interface of SrSnO3 with K0.5Ag0.5TaO3 on a (001) Ba0.5Pb0.5Zr0.5Ti0.5O3 substrate by an ML model of a dielectric-dependent hybrid+SOC (remark: this method failed a lab check) -> valence-band edge of SrSnO3 above that of K0.5Ag0.5TaO3 -0.73 eV
interface of Ba0.5Ca0.5Hf0.25Sn0.75O3 with SrTiO3 on a (001) SrTiO3 substrate by an ML model of a dielectric-dependent hybrid+SOC (remark: this method failed a lab check) -> valence-band edge of Ba0.5Ca0.5Hf0.25Sn0.75O3 above that of SrTiO3 -0.95 eV
interface of β-Al1.5In0.5O3 with β-Al1.25Ga0.75O3 on a (−201) β-Al0.75Ga1.25O3 substrate by an ML model of a dielectric-dependent hybrid+SOC (remark: this method failed a lab check) -> valence-band edge of β-Al1.5In0.5O3 above that of β-Al1.25Ga0.75O3 0.34 eV
β-Al0.75Ga1.25O3/β-Al1.25Ga0.75O3 on β-Ga2O3(−201) by an ML model of a dielectric-dependent hybrid+SOC (remark: this method failed a lab check) -> valence-band edge of β-Al0.75Ga1.25O3 above that of β-Al1.25Ga0.75O3 0.16 eV
interface of β-Al0.25In0.25Ga1.5O3 with β-Al1.25Ga0.75O3 on a (−201) β-Al1.25In0.5Ga0.25O3 substrate by an ML model of a dielectric-dependent hybrid+SOC (remark: this method failed a lab check) -> valence-band edge of β-Al0.25In0.25Ga1.5O3 above that of β-Al1.25Ga0.75O3 0.36 eV
interface of LaScO3 with SrHf0.25Ge0.75O3 on a (001) LaAl0.75Sc0.25O3 substrate by an ML model of a dielectric-dependent hybrid+SOC (remark: this method failed a lab check) -> valence-band edge of LaScO3 above that of SrHf0.25Ge0.75O3 0.29 eV
interface of PbSn0.5Ti0.5O3 with PbHfO3 on a (001) AgNbO3 substrate by an ML model of a dielectric-dependent hybrid+SOC (remark: this method failed a lab check) -> valence-band edge of PbSn0.5Ti0.5O3 above that of PbHfO3 -0.05 eV
AgNbO3/K0.5Ag0.5NbO3 on LaScO3(001) by an ML model of a dielectric-dependent hybrid+SOC (remark: this method failed a lab check) -> valence-band edge of AgNbO3 above that of K0.5Ag0.5NbO3 0.37 eV
AgNbO3/KTaO3 on PrScO3(001) by an ML model of a dielectric-dependent hybrid+SOC (remark: this method failed a lab check) -> valence-band edge of AgNbO3 above that of KTaO3 0.79 eV
interface of PbZrO3 with Ca0.5Pb0.5ZrO3 on a (001) NdScO3 substrate by an ML model of a dielectric-dependent hybrid+SOC (remark: this method failed a lab check) -> valence-band edge of PbZrO3 above that of Ca0.5Pb0.5ZrO3 -0.25 eV
interface of LaAlO3 with NaSbO3 on a (001) LaAlO3 substrate by an ML model of a dielectric-dependent hybrid+SOC (remark: this method failed a lab check) -> valence-band edge of LaAlO3 above that of NaSbO3 0.87 eV
interface of AgNbO3 with Ba0.5Pb0.5Sn0.25Ti0.75O3 on a (001) NdScO3 substrate by an ML model of a dielectric-dependent hybrid+SOC (remark: this method failed a lab check) -> valence-band edge of AgNbO3 above that of Ba0.5Pb0.5Sn0.25Ti0.75O3 0.26 eV
β-Al1.25Ga0.75O3/β-In0.25Ga1.75O3 on β-Y2O3(010) by an ML model of a dielectric-dependent hybrid+SOC (remark: this method failed a lab check) -> valence-band edge of β-Al1.25Ga0.75O3 above that of β-In0.25Ga1.75O3 -0.05 eV
interface of Sr0.5Pb0.5SnO3 with PbTiO3 on a (001) LaInO3 substrate by an ML model of a dielectric-dependent hybrid+SOC (remark: this method failed a lab check) -> valence-band edge of Sr0.5Pb0.5SnO3 above that of PbTiO3 -0.63 eV
interface of Ba0.5Sr0.5TiO3 with Ba0.5Sr0.5Hf0.25Ti0.75O3 on a (001) LaAl0.75Sc0.25O3 substrate by an ML model of a dielectric-dependent hybrid+SOC (remark: this method failed a lab check) -> valence-band edge of Ba0.5Sr0.5TiO3 above that of Ba0.5Sr0.5Hf0.25Ti0.75O3 0.29 eV
interface of K0.5Na0.5NbO3 with LaSc0.25Y0.75O3 on a (001) PbTiO3 substrate by an ML model of a dielectric-dependent hybrid+SOC (remark: this method failed a lab check) -> valence-band edge of K0.5Na0.5NbO3 above that of LaSc0.25Y0.75O3 0.00 eV
interface of KTa0.25Nb0.75O3 with Ba0.5Sr0.5ZrO3 on a (001) Ba0.5Sr0.5Zr0.75Sn0.25O3 substrate by an ML model of a dielectric-dependent hybrid+SOC (remark: this method failed a lab check) -> valence-band edge of KTa0.25Nb0.75O3 above that of Ba0.5Sr0.5ZrO3 0.64 eV
interface of β-Ga2O3 with β-Al1.25Ga0.75O3 on a (−201) β-Al1.25In0.5Ga0.25O3 substrate by an ML model of a dielectric-dependent hybrid+SOC (remark: this method failed a lab check) -> valence-band edge of β-Ga2O3 above that of β-Al1.25Ga0.75O3 0.26 eV
LaSc0.5Y0.5O3/Ba0.5Sr0.5Hf0.25Ti0.75O3 on PbTiO3(001) by an ML model of a dielectric-dependent hybrid+SOC (remark: this method failed a lab check) -> valence-band edge of LaSc0.5Y0.5O3 above that of Ba0.5Sr0.5Hf0.25Ti0.75O3 -0.04 eV
interface of SrSnO3 with NaNbO3 on a (001) PbSnO3 substrate by an ML model of a dielectric-dependent hybrid+SOC (remark: this method failed a lab check) -> valence-band edge of SrSnO3 above that of NaNbO3 -0.77 eV
interface of KTaO3 with Sr0.5Ca0.5Sn0.25Ti0.75O3 on a (001) BiScO3 substrate by an ML model of a dielectric-dependent hybrid+SOC (remark: this method failed a lab check) -> valence-band edge of KTaO3 above that of Sr0.5Ca0.5Sn0.25Ti0.75O3 -0.01 eV
interface of β-In0.5Ga1.5O3 with β-Al0.5In0.5GaO3 on a (010) β-Al0.5Ga1.5O3 substrate by an ML model of a dielectric-dependent hybrid+SOC (remark: this method failed a lab check) -> valence-band edge of β-In0.5Ga1.5O3 above that of β-Al0.5In0.5GaO3 -0.17 eV
interface of Sr0.5Ca0.5SnO3 with KNb0.25Sb0.75O3 on a (001) LaScO3 substrate by an ML model of a dielectric-dependent hybrid+SOC (remark: this method failed a lab check) -> valence-band edge of Sr0.5Ca0.5SnO3 above that of KNb0.25Sb0.75O3 -0.37 eV
interface of Ba0.5Sr0.5TiO3 with LaScO3 on a (001) KTaO3 substrate by an ML model of a dielectric-dependent hybrid+SOC (remark: this method failed a lab check) -> valence-band edge of Ba0.5Sr0.5TiO3 above that of LaScO3 0.27 eV